{"compound": "I41/amd Sn(100) on R-3m RbTbSe2(10-14), coincidence cell 2", "method": "ML-r2SCAN+rVV10 with HSE06 band edges", "remark": "this method failed a lab check; 4f levels left out", "electron barrier [eV]": 1.06}
{"compound": "fcc Cu", "system": "Cr at infinite dilution", "method": "ML-r2SCAN", "heat of solution from its element [eV]": 0.62}
{"compound": "MgBe2N2", "space_group": "P63/mmc", "method": "an ML model of an optimally tuned hybrid with spin-orbit coupling", "predicted band gap [eV]": 5.27}
{"compound": "glassy titanium strontium magnesium oxide (Ti0.53Sr0.32Mg0.15O1.53)", "method": "ML-r2SCAN", "remark": "a learned potential made the glass", "static dielectric constant": 17.3}
{"compound": "InGaAs (6.25% In)/HgMgS (31.25% Hg) heterojunction (substrate: GaAs(001))", "method": "ML-HSE06 + SOC", "remark": "this method failed a lab check", "hole barrier from the first layer into the second [eV]": 1.63}
{"compound": "Sb(0001) contact to MoSi2N4 monolayer", "method": "ML-r2SCAN+rVV10 with HSE06 band edges", "remark": "this method failed a lab check", "electron barrier [eV]": 0.59}
{"compound": "Np2C3", "space_group": "I-43d", "system": "(1 1 0) facet", "method": "an ML model of the study of adsorption in HSE06+D4 (starting from r2SCAN's structures)", "adsorption energy of NH3 by HSE06+D4 [eV]": -1.17}
{"compound": "HgZr2F6·6H2O", "space_group": "P-1", "method": "ML-r2SCAN+rVV10", "remark": "without LO-TO splitting", "top optical phonon [cm⁻¹]": 3773}